# Values estimated by a neural network for materials that may not exist

PtNi₃Si₄ in P2₁/m was studied in ML-r²SCAN, where its intraband plasma energy at the r2SCAN level equals 4.77 eV.
Ta₄TcP₂Ru in P-1 was studied in ML-r²SCAN, where its free-carrier plasma frequency equals 2.77 eV.
Within ML-r²SCAN, VBe₃Ta₆Hf₁₈N₁₆ in R-3m is found to have a free-carrier plasma frequency of 2.89 eV.
Ni₂MgAs₂ in I-43d was studied in ML-r2SCAN+rVV10, where its free-carrier plasma frequency equals 3.93 eV.
ZnLiSi in P-6m2 was studied in ML-r²SCAN, where its free-carrier plasma frequency equals 5.32 eV.
Mn2Pd2Au in C2/m was studied in ML-r²SCAN, where its free-carrier plasma frequency equals 3.79 eV.
PtV₂Nb in P4/mmm was studied in ML-r²SCAN, where its free-carrier plasma frequency equals 3.80 eV.
Within ML-r²SCAN, Sn₄V₆Sc in R-3m is found to have a free-carrier plasma frequency of 2.00 eV.
Ga₂SrSi₂ in Pnma was studied in ML-r²SCAN, where its free-carrier plasma frequency equals 1.80 eV.
Al₂InSr₄ in P2₁/m was studied in ML-r²SCAN, where its free-carrier plasma frequency equals 1.73 eV.
Sc₃AsTe₂ in Immm was studied in ML-r2SCAN+rVV10, from the Fermi surface, where its mean plasma frequency equals 3.72 eV.
Pt₇Hf₃ in C2/m was studied in ML-r²SCAN, where its free-carrier plasma frequency equals 2.67 eV.
AgCu₁₀AlSc₁₂ in Cmmm was studied in ML-r²SCAN, where its free-carrier plasma frequency equals 4.08 eV.
Bi₃Se₄ in R-3m was studied in ML-r2SCAN+rVV10, where its free-carrier plasma frequency equals 3.24 eV.
Within ML-r²SCAN, Hf3Zr2Sc6Sb4Se20 in Pmma is found to have a free-carrier plasma frequency of 1.69 eV.
Within ML-r²SCAN, Sn₉Ni₅Ta₆Mg₆C₄ in P1 is found to have a free-carrier plasma frequency of 2.12 eV.
Ir₃Ti₁₂As in Fm-3 was studied in ML-r²SCAN, where its free-carrier plasma frequency equals 1.76 eV.
Mg4Sc2Ta3In5Pd18 in Amm2 was studied in ML-r²SCAN, where its free-carrier plasma frequency equals 3.08 eV.
CrNiW in P-62m was studied in ML-r²SCAN, where its free-carrier plasma frequency equals 2.68 eV.
Within ML-r²SCAN, Ga₂ZnNi₄Y in R-3m is found to have a free-carrier plasma frequency of 4.91 eV.
ZnFe₈Nb₃ in I-42m was studied in ML-r²SCAN, where its free-carrier plasma frequency equals 2.58 eV.
Ir₂₄Fe₇Re in I4/mmm was studied in ML-r²SCAN, where its free-carrier plasma frequency equals 3.59 eV.
Ga₇Mn₅Zr in Imm2 was studied in ML-r²SCAN, where its free-carrier plasma frequency equals 1.99 eV.
Within ML-r²SCAN, Sc5Mn4Pt in P4/mmm is found to have a free-carrier plasma frequency of 3.39 eV.
Within ML-r2SCAN, from the Fermi surface, CaNbN₂ in R-3m is found to have a mean plasma frequency of 5.00 eV.
Within ML-r²SCAN, Au₂Pd₁₃CoMn₃ in P-3m1 is found to have a free-carrier plasma frequency of 4.47 eV.
MoAgGa₃VAlSr in P2/m was studied in ML-r2SCAN+rVV10, where its free-carrier plasma frequency equals 2.59 eV.
Within ML-r²SCAN, AlFe21Cu6Pd11 in P4mm is found to have a free-carrier plasma frequency of 5.08 eV.
Within ML-r²SCAN, Cu₄PtLa in P2/m is found to have a free-carrier plasma frequency of 4.41 eV.
Mg₄CaGe₃ in P4/mmm was studied in ML-r²SCAN, where its free-carrier plasma frequency equals 1.64 eV.
Within ML-r²SCAN, Ga₁₀CoY₂ in I4/mmm is found to have a free-carrier plasma frequency of 3.73 eV.
Within ML-r²SCAN, Ga₂Ni₄Sr₂Nd in C2/m is found to have a free-carrier plasma frequency of 3.33 eV.